Machine-learning estimates for real and hypothetical materials (not simulated directly)

ML-r2SCAN with HSE06 band edges gives Mo on As's site in Pb2As2O7 (space group C2/m) (remark: further charges may be stable) a (+1/0) thermodynamic transition level above the valence band edge of 2.56 eV.